Estimated by a model fitted to DFT

tetragonal MgF₂(100)/trigonal SrMg₂Sb₂(101̄1) interface
functional: estimated r2SCAN+rVV10
ideal work of separation: 0.46 J m-2

P4/mmm MnIr(112) on I41md NbAs(103)
functional: estimated r2SCAN+rVV10
ideal work of separation: 2.99 J m-2